Machine-learning estimates, not calculations

Q: What does ML-predicted r²SCAN+rVV10 give for Fd-3m TiW(100) [bcc (100)] on Immm V3B4(001)?
A: The work of separation is 4.61 J/m².

Q: What does ML-predicted r²SCAN+rVV10 give for the tetragonal Mn2Au (001)/monoclinic TaON (11-1) interface (remark: this method failed a lab check: work of separation)?
A: The work of separation is 2.26 J/m².

Task: estimate the ML-predicted r²SCAN+rVV10 result for the hexagonal NiSb (10-10)/rhombohedral CaPtF6 (01-12) interface (remark: this method failed a lab check: work of separation).
Answer: work of separation 0.49 J/m²

Q: What does ML-predicted r²SCAN+rVV10 give for the α-SeO2 (100)/β-TeO3 (0001) interface?
A: The work of separation is 0.82 J/m².

Task: estimate the ML-predicted r²SCAN+rVV10 result for the cubic CdF2 (110)/tetragonal Zr3GeO8 (001) interface.
Answer: work of separation 1.03 J/m²

Q: What does ML-predicted r²SCAN+rVV10 give for the rocksaline MgMoN2 (0001)/rhombohedral Fe2O3 (0001) interface?
A: The work of separation is 3.36 J/m².

Q: What does ML-predicted r²SCAN+rVV10 give for the tetragonal Ni2B (101)/marcasite-type CuSe2 (001) interface?
A: The work of separation is 2.41 J/m².

Q: What does ML-predicted r²SCAN+rVV10 give for the hexagonal NbB2 (0001)/cubic ThN (100) interface?
A: The work of separation is 3.43 J/m².

Q: What does ML-predicted r²SCAN+rVV10 give for the trigonal PtSe2 (0001)/orthorhombic LaOS (111) interface (remark: this method failed a lab check: work of separation)?
A: The work of separation is 0.5 J/m².

Q: What does ML-predicted r²SCAN+rVV10 give for the MoSi2-type TaNi2 (001)/orthorhombic Pb3O4 (100) interface (remark: this method failed a lab check: work of separation)?
A: The work of separation is 2.79 J/m².

Q: What does ML-predicted r²SCAN+rVV10 give for the cubic PrB6 (111)/rhombohedral RbTmO2 (0001) interface (remark: this method failed a lab check: work of separation)?
A: The work of separation is 0.4 J/m².

Q: What does ML-predicted r²SCAN+rVV10 give for the cubic LaRh2 (110)/antiperovskite Sr3BiN (110) interface (remark: this method failed a lab check: work of separation)?
A: The work of separation is 1.96 J/m².

Task: estimate the ML-predicted r²SCAN+rVV10 result for the cubic Mo3Ga (100)/β-W (100) interface.
Answer: work of separation 6.44 J/m²

Task: estimate the ML-predicted r²SCAN+rVV10 result for Pnma NiSi(011) on Im-3m Li(100).
Answer: work of separation 2.48 J/m²

Task: estimate the ML-predicted r²SCAN+rVV10 result for the cubic Fe (110)/cubic In2O3 (110) interface (remark: this method failed a lab check: work of separation).
Answer: work of separation 2.25 J/m²

Q: What does ML-predicted r²SCAN+rVV10 give for Pm-3m Pd3Sn(100) on P63/mmc Zr3Al3C5(0001)?
A: The work of separation is 4.01 J/m².

Task: estimate the ML-predicted r²SCAN+rVV10 result for the bcc Cs (111)/zinc-blende ZnTe (111)B interface (remark: this method failed a lab check: work of separation).
Answer: work of separation 0.93 J/m²

Task: estimate the ML-predicted r²SCAN+rVV10 result for Im-3m Fe(110) on P4mm BaTiO3(100) (remark: this method failed a lab check: work of separation).
Answer: work of separation 2.13 J/m²

Task: estimate the ML-predicted r²SCAN+rVV10 result for the rhombohedral Ni3C (10-14)/cubic Ge (110) interface (remark: this method failed a lab check: work of separation).
Answer: work of separation 3.79 J/m²

Task: estimate the ML-predicted r²SCAN+rVV10 result for the cubic ScSe (100)/tetragonal AlGaAs2 (001) [zincblende (100)] interface (remark: this method failed a lab check: work of separation).
Answer: work of separation 1.17 J/m²

Task: estimate the ML-predicted r²SCAN+rVV10 result for the monazite NdPO4 (001)/trigonal BaMg2Bi2 (10-11) interface.
Answer: work of separation 0.75 J/m²

Q: What does ML-predicted r²SCAN+rVV10 give for the rhombohedral BaTiF6 (10-10)/orthorhombic ZnSiN2 (010) interface?
A: The work of separation is 1.47 J/m².

Q: What does ML-predicted r²SCAN+rVV10 give for the β-Ta2N (0001)/pyrite-type RuTe2 (111) interface (remark: this method failed a lab check: work of separation)?
A: The work of separation is 3.35 J/m².

Task: estimate the ML-predicted r²SCAN+rVV10 result for the cementite-type Cr3C (010)/trigonal CaSb2O6 (10-11) interface (remark: this method failed a lab check: work of separation).
Answer: work of separation 3.58 J/m²